A fitted model's guesses for possibly hypothetical materials (not calculations)

AsGeSe3 (P-31m)
functional: ML-r2SCAN+rVV10
cohesive energy with SOC: 3.13 eV atom⁻¹

Ac3EuZn2P2O12 (P-1)
functional: ML-r²SCAN
cohesive energy with SOC: 5.83 eV atom⁻¹

TlCaSeBr (R3m)
functional: ML-r2SCAN+rVV10
cohesive energy with SOC: 3.56 eV atom⁻¹

Mg2Os3Si (Cmmm)
functional: ML-r²SCAN
cohesive energy with SOC: 5.10 eV atom⁻¹

Al4CuPd3 (C2/m)
functional: ML-r²SCAN
cohesive energy with SOC: 4.53 eV atom⁻¹

Fe3MnSc5Ta (Pmn21)
functional: ML-r²SCAN
cohesive energy with SOC: 4.47 eV atom⁻¹

Cl2Fr3I (Imm2)
functional: ML-r2SCAN+rVV10
cohesive energy with SOC: 3.06 eV atom⁻¹

ordered Cs0.5K0.5InTe2 (I422)
functional: ML-r2SCAN+rVV10
cohesive energy with SOC: 2.85 eV atom⁻¹